{"compound": "thallium(0001) deposited on hafnium carbide (110)", "method": "ML-r²SCAN+rVV10", "remark": "this method failed a lab check", "ideal work of separation (W_sep) [J/m2]": 2.09}
{"compound": "cerium(111) deposited on vanadium monoboride (101)", "method": "ML-r²SCAN+rVV10", "remark": "this method failed a lab check", "ideal work of separation (W_sep) [J/m2]": 3.57}
{"compound": "CuZn(110) deposited on Ti-terminated pentatitanium trisilicide (0001)", "method": "ML-r²SCAN+rVV10", "remark": "this method failed a lab check", "ideal work of separation (W_sep) [J/m2]": 3.03}
{"compound": "nickel monoaluminide (110) deposited on vanadium disilicide (11−21)", "method": "ML-r²SCAN+rVV10", "remark": "this method failed a lab check", "ideal work of separation (W_sep) [J/m2]": 3.03}
{"compound": "palladium(111) deposited on yttrium tantalate (−111)", "method": "ML-r²SCAN+rVV10", "remark": "this method failed a lab check", "ideal work of separation (W_sep) [J/m2]": 1.08}
{"compound": "palladium(111) deposited on nickel monosilicide (011)", "method": "ML-r²SCAN+rVV10", "remark": "this method failed a lab check", "ideal work of separation (W_sep) [J/m2]": 4.02}
{"compound": "Al3Sc(111) on NaF(110) (rock salt structure)", "method": "ML-r²SCAN+rVV10", "remark": "this method failed a lab check", "ideal work of separation (W_sep) [J/m2]": 0.67}
{"compound": "nickel monoaluminide (110) deposited on lanthanum phosphate (010)", "method": "ML-r²SCAN+rVV10", "remark": "this method failed a lab check", "ideal work of separation (W_sep) [J/m2]": 0.58}
{"compound": "K(110) on CaTiO3(100) (orthorhombic perovskite structure)", "method": "ML-r²SCAN+rVV10", "remark": "this method failed a lab check", "ideal work of separation (W_sep) [J/m2]": 0.73}
{"compound": "copper(111) deposited on Sr-terminated strontium stannate (010)", "method": "ML-r²SCAN+rVV10", "remark": "this method failed a lab check", "ideal work of separation (W_sep) [J/m2]": 0.84}
{"compound": "cobalt(0001) deposited on cobalt monosilicide (001)", "method": "ML-r²SCAN+rVV10", "remark": "this method failed a lab check", "ideal work of separation (W_sep) [J/m2]": 3.87}
{"compound": "niobium(110) deposited on lanthanum oxyorthosilicate (−101)", "method": "ML-r²SCAN+rVV10", "remark": "this method failed a lab check", "ideal work of separation (W_sep) [J/m2]": 1.43}
{"compound": "lead(001) deposited on corundum-type indium oxide (11−20)", "method": "ML-r²SCAN+rVV10", "remark": "this method failed a lab check", "ideal work of separation (W_sep) [J/m2]": 0.79}
{"compound": "platinum(111) deposited on B-terminated ditungsten boride (001)", "method": "ML-r²SCAN+rVV10", "remark": "this method failed a lab check", "ideal work of separation (W_sep) [J/m2]": 4.48}
{"compound": "Cu3Au(111) on LiTaO3(10−10) (lithium niobate structure)", "method": "ML-r²SCAN+rVV10", "remark": "this method failed a lab check", "ideal work of separation (W_sep) [J/m2]": 0.84}
{"compound": "zinc(0001) deposited on polar orthorhombic hafnia-type hafnium oxide (110)", "method": "ML-r²SCAN+rVV10", "remark": "this method failed a lab check", "ideal work of separation (W_sep) [J/m2]": 0.99}
{"compound": "osmium(0001) deposited on Hf-terminated strontium hafnate (010)", "method": "ML-r²SCAN+rVV10", "remark": "this method failed a lab check", "ideal work of separation (W_sep) [J/m2]": 1.61}
{"compound": "rhenium(0001) deposited on beryllium oxide (11−20)", "method": "ML-r²SCAN+rVV10", "remark": "this method failed a lab check", "ideal work of separation (W_sep) [J/m2]": 0.91}
{"compound": "tin(100) deposited on diniobium carbide (0001)", "method": "ML-r²SCAN+rVV10", "remark": "this method failed a lab check", "ideal work of separation (W_sep) [J/m2]": 3.31}
{"compound": "Cu(111) on Si2N2O(010) (sinoite structure)", "method": "ML-r²SCAN+rVV10", "remark": "this method failed a lab check", "ideal work of separation (W_sep) [J/m2]": 1.77}
{"compound": "lead(001) deposited on Zr-terminated strontium zirconate (101)", "method": "ML-r²SCAN+rVV10", "remark": "this method failed a lab check", "ideal work of separation (W_sep) [J/m2]": 0.54}
{"compound": "cobalt(0001) deposited on aluminum fluoride (01−12)", "method": "ML-r²SCAN+rVV10", "remark": "this method failed a lab check", "ideal work of separation (W_sep) [J/m2]": 0.44}
{"compound": "Sn(100) on Ta3N5(011) (pseudobrookite structure)", "method": "ML-r²SCAN+rVV10", "remark": "this method failed a lab check", "ideal work of separation (W_sep) [J/m2]": 0.77}
{"compound": "sodium(110) deposited on calcium tungstate (001)", "method": "ML-r²SCAN+rVV10", "remark": "this method failed a lab check", "ideal work of separation (W_sep) [J/m2]": 0.46}
{"compound": "zinc(0001) deposited on nickel disilicide (110)", "method": "ML-r²SCAN+rVV10", "remark": "this method failed a lab check", "ideal work of separation (W_sep) [J/m2]": 1.37}
{"compound": "nickel(001) deposited on rhenium diboride (11−20)", "method": "ML-r²SCAN+rVV10", "remark": "this method failed a lab check", "ideal work of separation (W_sep) [J/m2]": 5.25}
{"compound": "silver(001) deposited on sodium tantalate (120)", "method": "ML-r²SCAN+rVV10", "remark": "this method failed a lab check", "ideal work of separation (W_sep) [J/m2]": 0.49}
{"compound": "copper(001) deposited on zirconium carbide (001)", "method": "ML-r²SCAN+rVV10", "remark": "this method failed a lab check", "ideal work of separation (W_sep) [J/m2]": 2.47}
{"compound": "Ag(001) on ZrC(110) (rock salt structure)", "method": "ML-r²SCAN+rVV10", "remark": "this method failed a lab check", "ideal work of separation (W_sep) [J/m2]": 2.39}
{"compound": "CoAl(110) on PbF2(111) (fluorite structure)", "method": "ML-r²SCAN+rVV10", "remark": "this method failed a lab check", "ideal work of separation (W_sep) [J/m2]": 0.82}
{"compound": "zinc(0001) deposited on dinickel boride (112)", "method": "ML-r²SCAN+rVV10", "remark": "this method failed a lab check", "ideal work of separation (W_sep) [J/m2]": 2.77}
{"compound": "tungsten(110) deposited on thorium dioxide (110)", "method": "ML-r²SCAN+rVV10", "remark": "this method failed a lab check", "ideal work of separation (W_sep) [J/m2]": 1.48}